Within ML-HSE, P3H12C14N2Cl2 (space group P-1) is found to have an estimated minimum vertical gap between the valence and conduction bands of 3.13 eV.